crystal; method; remark; electron barrier [eV]
monolayer phosphorene on VSe2; ML-r2SCAN+rVV10 with HSE06 band edges; this method failed a lab check; 1.17
monolayer MoSe2 on CoSi2(111); ML-r2SCAN+rVV10 with HSE06 band edges; this method failed a lab check; 1.23
Ru(11-20)/1L PtSe2 junction; ML-r2SCAN+rVV10 with HSE06 band edges; this method failed a lab check; 1.53
Pt(100)/1L HfSe2 junction; ML-r2SCAN+rVV10 with HSE06 band edges; this method failed a lab check; 0.49
ZrC(100)/1L MoSi2N4 junction; ML-r2SCAN+rVV10 with HSE06 band edges; this method failed a lab check; 0.18
NbC(100)/1L ZrS2 junction; ML-r2SCAN+rVV10 with HSE06 band edges; this method failed a lab check; 0.31
monolayer MoS2 on ZrSiSe; ML-r2SCAN+rVV10 with HSE06 band edges; this method failed a lab check; 0.81
monolayer BiOI on Sn(100); ML-r2SCAN+rVV10 with HSE06 band edges; this method failed a lab check; -0.34
TaS2/1L SnO junction; ML-r2SCAN+rVV10 with HSE06 band edges; this method failed a lab check; 3.28
Tl(0001)/1L ZrS3 junction; ML-r2SCAN+rVV10 with HSE06 band edges; this method failed a lab check; 0.04
RuO2(110)/1L GaSe junction; ML-r2SCAN+rVV10 with HSE06 band edges; this method failed a lab check; 2.09